Machine-learning estimates, not calculations

PbS(100)/SrF₂(111) interface / ML-r2SCAN+rVV10 / W_sep: 0.31 J/m^2
Pm-3m ThTe(110) on Fm-3m LuS(100) / ML-r2SCAN+rVV10 / W_sep: 1.5 J/m^2
RuAl(100)/NdS₂(010) interface / ML-r2SCAN+rVV10 (remark: this method failed a lab check: work of separation) / W_sep: 2.93 J/m^2
B-ended aluminium diboride-type TaB₂(0001)/Ce(001) interface / ML-r2SCAN+rVV10 (remark: this method has passed no lab check, and failed one on pairs that react) / W_sep: 4.31 J/m^2
Pd₂Ge(112̄1)/Ag₂F(011̄1) interface / ML-r2SCAN+rVV10 / W_sep: 1.66 J/m^2
Cmc21 BaMgF4(010) on Fd-3m Ge(100) / ML-r2SCAN+rVV10 / W_sep: 0.35 J/m^2
NbIr₃(110)/Sn(100) interface / ML-r2SCAN+rVV10 / W_sep: 3.77 J/m^2
Th(110)/ScPt₃(111) interface / ML-r2SCAN+rVV10 / W_sep: 3.81 J/m^2
P42/mnm MgH2(100) on I4/mmm Ca4As2O(001) / ML-r2SCAN+rVV10 / W_sep: 0.82 J/m^2
CrB-type NbB(111)/Co(0001) interface / ML-r2SCAN+rVV10 (remark: this method has passed no lab check, and failed one on pairs that react) / W_sep: 4.48 J/m^2
YGe₃(010)/Cu₃Al(001) interface / ML-r2SCAN+rVV10 / W_sep: 2.69 J/m^2
ScN(100)/tetragonal GeO₂(100) interface / ML-r2SCAN+rVV10 / W_sep: 0.83 J/m^2
caesium chloride-type RuSi(110)/Ir(001) interface / ML-r2SCAN+rVV10 (remark: this method has passed no lab check, and failed one on pairs that react) / W_sep: 4.71 J/m^2
SiO₂(110) (rutile type)/Li(110) interface / ML-r2SCAN+rVV10 (remark: this method failed a lab check: a work of adhesion's change between two substrates) / W_sep: 1.58 J/m^2
I4/mcm CsN3(100) on P-3m1 La2O3(0001) / ML-r2SCAN+rVV10 / W_sep: 0.51 J/m^2
Ge₃N₄(101̄0)/SrN₆(011) interface / ML-r2SCAN+rVV10 / W_sep: 0.92 J/m^2
InGaO₃(0001)/PbTi₃O₇(001) interface / ML-r2SCAN+rVV10 / W_sep: 1.15 J/m^2
Nb₃Se₄(101̄0)/Ni₃Se₂(011̄2) interface / ML-r2SCAN+rVV10 / W_sep: 0.99 J/m^2
TaB₂(101̄1)/LiPb(112̄0) interface / ML-r2SCAN+rVV10 / W_sep: 1.5 J/m^2
rutile-type ZnF₂(100)/Cr(110) interface / ML-r2SCAN+rVV10 (remark: this method has passed no lab check, and failed one on pairs that react) / W_sep: 2.07 J/m^2
Ni₃Si(111)/AlSb(111)B interface / ML-r2SCAN+rVV10 (remark: this method failed a lab check: work of separation) / W_sep: 2.26 J/m^2
P63/mmc SrAgP(0001) on I4/mmm Th2N2Te(101) / ML-r2SCAN+rVV10 / W_sep: 1.39 J/m^2
P63/mmc NiSb(10-11) on P63mc InN(11-20) / ML-r2SCAN+rVV10 (remark: this method failed a lab check: work of separation) / W_sep: 1.83 J/m^2
NdSe(100)/Mo₂B(211) interface / ML-r2SCAN+rVV10 / W_sep: 2.28 J/m^2